Q: What does ML-DFT-r2SCAN give for Ti3CeO8 (space group Cmmm) (remark: without LO-TO splitting)?
A: The maximum zone-center phonon frequency (no LO-TO splitting) is 772 cm⁻¹.

Q: What does ML-r²SCAN with HSE06 band edges give for Ga2AsSb(110) with a TiIr overlayer (remark: this method failed a lab check)?
A: The Schottky barrier to the conduction band is 0.02 eV.

Task: estimate the ML-DFT-r2SCAN result for La4Ag2O (space group I4/mmm).
Answer: ħω_p 2.82 eV

Task: estimate the ML-r²SCAN+rVV10 result for a film of HoMg(110) on Ru(0001) (remark: this method failed a lab check).
Answer: work of separation (WoS) 3.77 J m⁻²

Q: What does ML-DFT-r2SCAN give for the (110) surface of BaPdIn (space group C2/m)?
A: The workfunction is 2.50 eV.

Q: What does ML-DFT-r2SCAN give for La5Cu2Al (space group I4/mcm)?
A: The electrical resistivity at 300 K is 210 μΩ-cm.

Task: estimate the ML-r²SCAN+rVV10 with HSE06 band edges result for a V_S center in Ca5Te4S (space group Imm2) (remark: further charges may be stable).
Answer: (0/−) thermodynamic transition level above the valence band edge 2.63 eV

Task: estimate the ML-DFT-r2SCAN result for KCaPbInSe4 (space group Imma).
Answer: modulus of rigidity 26.0 GPa